Rough figures, taken from calculations and perturbed at random.

Here the metastable transition level ε(0/1-) measured down from the CBM for La incorporated on the Hf sublattice complexed with Al incorporated on the Hf sublattice in ferroelectric orthorhombic hafnia (remark: the host may rearrange around Al_Hf–La_Hf(0)) is given by approximate DFT-HSE06 as 4.0 eV.
This section concerns interstitial Mo diffusion in zinc sulphide (ZnS) (F-43m, zinc-blende, q=0) (remark: At the highest saddle the closed shell isn't the lowest electronic state; If the spin changes on the way, to 4 unpaired electrons, the barrier in r2SCAN could be as low as 0.73 eV; If the spin changes on the way, to 4 unpaired electrons, the barrier in HSE06 could be as low as 0.77 eV; If the spin changes on the way, to 2 unpaired electrons, the barrier in r2SCAN in the smaller cell could be as low as 1.20 eV), whose ΔE_m for 3D migration in approximate DFT-r2SCAN is about 1.95 eV.
The value we adopt for the approximate DFT-HSE06 interfacial segregation energy relative to bulk GaAs of B replacing Al or Ga at the interface of AlAs grown on GaAs(001) (1.56×10¹⁴ per cm²) is 0.0 eV.
Note on H_i at the In0.5Ga0.5As/InP(001) heterointerface (1.43×10¹⁴ per cm²): interfacial segregation energy relative to bulk In0.5Ga0.5As with approximate DFT-r2SCAN is about 0.0 eV.
For the metastable transition level ε(0/1-) measured down from the CBM of Nb on Ti's site next to a vacancy of Ti in anatase TiO2 (I41/amd) (remark: the host may rearrange around Nb_Ti–v_Ti(0)), approximate DFT-HSE06 yields 1.6 eV.
For the complex binding energy for neutral pair from neutral constituents (isolated defects minus complex) of Ge incorporated on the Ga sublattice complexed with Al incorporated on the Ga sublattice in gallium nitride (GaN), approximate DFT-HSE06 yields about 0.17 eV.
Modelling Ge incorporated on the Zr sublattice complexed with C incorporated on the O sublattice in monoclinic zirconium dioxide (P21/c) with approximate DFT-HSE06, one finds that the metastable transition level ε(1+/0) measured down from the CBM is about 1.69 eV.
The predicted complex binding energy for V_Zn[2-] + H_i[1+] -> (V_Zn–H_i)[1-] (isolated defects minus complex) for a vacancy of Zn next to interstitial H in wurtzite ZnO (P63mc), using approximate DFT-r2SCAN, is 2.72 eV.
The approximate DFT-HSE06 prediction for the complex binding energy for Fermi energy at the conduction band edge (isolated defects minus complex) of interstitial H complexed with Ga at a substitutional site in germanium (Ge) is about 0.24 eV.
Question: For a Si1−xGex (x = 0.1875)/Si1−xGex (x = 0.6875) heterostructure grown on Si0.3125Ge0.6875(001), what is the conduction band offset (Si0.3125Ge0.6875 relative to Si0.8125Ge0.1875) in approximate HSE06 with spin–orbit coupling? Answer: about 0.5 eV.
The migration energy along [0 0 1] for In migration by the interstitial mechanism in ZrSiO4 (I41/amd, zircon-type, charge +1), according to approximate DFT-HSE06, is about 0.58 eV.
Within the approximate PBE0 approximation, the transition level ε(1+/1-) measured from the VBM for a native O interstitial complexed with Ge incorporated on the La sublattice in A-type lanthana takes the value 2.46 eV.
The approximate r2SCAN+rVV10 data give the interfacial work of separation for the L21 Co2FeAl (110)/tetragonal AlInAs2 (100) [zincblende (110)] interface (remark: this method failed a lab check: work of separation) as about 2.86 J m-2.
With approximate DFT-HSE06, the complex binding energy for neutral pair from neutral constituents (isolated defects minus complex) for N incorporated on the O sublattice complexed with N incorporated on the O sublattice in alpha-quartz germania is 0.76 eV.
Property: segregation energy relative to bulk germanium; system: the F interstitial at the interface between GaAs and the Ge(110) substrate (1.46×10¹⁴ per cm²); approximate DFT-r2SCAN value: -0.29 eV.
Note on migration of the Cl_O–V_O pair in germania (GeO2) (P3121, α-quartz, q=+1): highest solute-jump saddle-point energy E_sp with approximate DFT-r2SCAN is about 3.33 eV.
